Estimated by a model fitted to DFT

crystal; space group; case; method; remark; result
alpha-quartz SiO2; -; complex formed by a missing Si atom and a P-for-O substitution; surrogate HSE06 hybrid DFT; -; pair binding energy ((P_O-v_Si) (q = -1) formed from P_O (q = -1) + v_Si (q = 0), energy cost of separating the pair) 7.56 eV
monoclinic ZrO2; P21/c; Ba on Zr's site next to F on O's site; ML-HSE06 hybrid DFT; shallow levels aren't counted; transition level (+1/-1) above E_v 1.44 eV